Values estimated by a neural network for known or invented materials

SrMg7Zn56O64 in Cm was studied in ML-DFT (r2SCAN), where its shear modulus equals 42.4 GPa. Mg5Ga2Sn2 in Cmce was studied in ML-r2SCAN+rVV10, where its shear modulus equals 21.0 GPa. NiSnF4 in P-1 was studied in ML-r2SCAN+U, where its shear modulus equals 25.5 GPa. Hf2TeSe in P-6m2 was studied in ML-DFT (r2SCAN), where its shear modulus equals 73 GPa. Within ML-DFT (r2SCAN), K4TiNb2FeC2O14 in P21/c is found to have a shear modulus of 38.3 GPa. K3V2Fe3Ni2P6O27 in Cm was studied in ML-r2SCAN+U, where its shear modulus equals 52 GPa. Rb31ZnO(CN2)15(OH) in Cm was studied in ML-r2SCAN+rVV10, where its shear modulus equals 9.6 GPa. Within ML-DFT (r2SCAN), V3FeBSbN in Imma is found to have a shear modulus of 96 GPa.